Surrogate-model predictions

WSi₂ (001) [I4/mmm] deposited on VFeSb (100) [F4̄3m]; ML-predicted r2SCAN+rVV10 (remark: this method failed a lab check: work of separation); W_sep: 3.2 J/m^2
Si₃N₄ (101̄0) [P6₃/m] deposited on CaSO₄ (001) [Cmcm]; ML-predicted r2SCAN+rVV10; W_sep: 0.7 J/m^2
P4/mmm TiAl(110) on I4/mmm Y2BiO2(001); ML-predicted r2SCAN+rVV10; W_sep: 2.1 J/m^2
Au(001) on Nb2O5(111) (B-type pentoxide structure); ML-predicted r2SCAN+rVV10 (remark: this method failed a lab check: a work of adhesion's change between two substrates); W_sep: 0.6 J/m^2